cubic PtNi$_{3}$Fe$_{4}$ZnY (F-43m)
functional: ML-r2SCAN
interband imaginary permittivity ε″ at 1.25 eV: 32.3

tetragonal GaFeSr$_{2}$ (P4/mmm)
functional: ML-r2SCAN
interband imaginary permittivity ε″ at 1.25 eV: 20.9

monoclinic Zn$_{2}$Rh$_{2}$YSr (Cm)
functional: ML-r2SCAN
interband imaginary permittivity ε″ at 1.25 eV: 26.0

orthorhombic MgLaSr (Pnma)
functional: ML-r2SCAN
interband imaginary permittivity ε″ at 1.25 eV: 28.1

tetragonal ordered BaAu$_{2}$Ge$_{0.5}$Sn$_{1.5}$ (P-4m2)
functional: ML-r2SCAN
interband imaginary permittivity ε″ at 1.25 eV: 19.7

trigonal GaAg$_{6}$Y$_{2}$ (P-3m1)
functional: ML-r2SCAN
interband imaginary permittivity ε″ at 1.25 eV: 32.0

rhombohedral Bi$_{3}$Mg$_{3}$Sr (R-3)
functional: ML-r2SCAN+rVV10
interband imaginary permittivity ε″ at 1.25 eV: 4.52

tetragonal Mo$_{2}$Ta$_{3}$Hf (P4mm)
functional: ML-r2SCAN
interband imaginary permittivity ε″ at 1.25 eV: 24.9

tetragonal NiTa$_{4}$F (P4/mcc)
functional: ML-r2SCAN
interband imaginary permittivity ε″ at 1.25 eV: 34.2

Nb5Bi2Te2 (Pmna)
functional: ML-r2SCAN+rVV10
interband imaginary permittivity ε″ at 1.25 eV: 25.0

orthorhombic PtAu$_{4}$Sc (Cmmm)
functional: ML-r2SCAN
interband imaginary permittivity ε″ at 1.25 eV: 22.5

monoclinic Bi$_{4}$Li$_{7}$Mg$_{3}$ (C2/m)
functional: ML-r2SCAN
interband imaginary permittivity ε″ at 1.25 eV: 5.19

triclinic YAu$_{6}$Ca (P-1)
functional: ML-r2SCAN
interband imaginary permittivity ε″ at 1.25 eV: 28.2

tetragonal Ag$_{8}$CoGa$_{3}$Al$_{3}$Zr (P4/mmm)
functional: ML-r2SCAN
interband imaginary permittivity ε″ at 1.25 eV: 31.3

monoclinic Bi$_{2}$Al$_{2}$Sc$_{11}$La$_{9}$Sb$_{6}$C$_{7}$ (P2/m)
functional: ML-r2SCAN
interband imaginary permittivity ε″ at 1.25 eV: 12.7

Ti3SnBN (P21/m)
functional: ML-r2SCAN
interband imaginary permittivity ε″ at 1.25 eV: 26.9

Nd2Sc6TlAs9P3Pd12 (P-42m)
functional: ML-r2SCAN
interband imaginary permittivity ε″ at 1.25 eV: 17.1

P6YSi2 (C2/m)
functional: ML-r2SCAN+rVV10
interband imaginary permittivity ε″ at 1.25 eV: 3.37

Hf9Mn2AsW2 (P63mc)
functional: ML-r2SCAN
interband imaginary permittivity ε″ at 1.25 eV: 36.7

orthorhombic Ag$_{2}$Cu$_{2}$La$_{3}$Sr$_{3}$C$_{6}$ (Cmcm)
functional: ML-r2SCAN
interband imaginary permittivity ε″ at 1.25 eV: 13.8

tetragonal Au$_{4}$Ag$_{3}$Mn (I4/mmm)
functional: ML-r2SCAN
interband imaginary permittivity ε″ at 1.25 eV: 15.4

monoclinic GaCuSi$_{2}$ (C2/m)
functional: ML-r2SCAN
interband imaginary permittivity ε″ at 1.25 eV: 18.5

monoclinic In$_{2}$Au$_{3}$Ba$_{2}$ (C2/m)
functional: ML-r2SCAN
interband imaginary permittivity ε″ at 1.25 eV: 24.1

tetragonal CuRuZr$_{2}$ (P4/mmm)
functional: ML-r2SCAN
interband imaginary permittivity ε″ at 1.25 eV: 25.6

hexagonal Ga$_{6}$Ni$_{4}$Ba (P-6m2)
functional: ML-r2SCAN
interband imaginary permittivity ε″ at 1.25 eV: 34.8

Te2PdSi3 (Fmmm)
functional: ML-r2SCAN
interband imaginary permittivity ε″ at 1.25 eV: 13.2

cubic Pd$_{2}$Pu (Fd-3m)
functional: ML-r2SCAN
interband imaginary permittivity ε″ at 1.25 eV: 36.4

orthorhombic Sn$_{2}$Ag$_{9}$Sr$_{3}$ (Immm)
functional: ML-r2SCAN
interband imaginary permittivity ε″ at 1.25 eV: 30.6

orthorhombic AlNa$_{5}$Pt$_{6}$ (Immm)
functional: ML-r2SCAN
interband imaginary permittivity ε″ at 1.25 eV: 20.0

tetragonal Zn$_{9}$Cu$_{2}$Ca (I4$_{1}$/amd)
functional: ML-r2SCAN
interband imaginary permittivity ε″ at 1.25 eV: 39.2

rhombohedral Rh$_{6}$Sn$_{2}$Ag$_{3}$InCd$_{2}$ (R-3m)
functional: ML-r2SCAN
interband imaginary permittivity ε″ at 1.25 eV: 26.1

LaFe4Zn2 (I4/mmm)
functional: ML-r2SCAN
interband imaginary permittivity ε″ at 1.25 eV: 32.2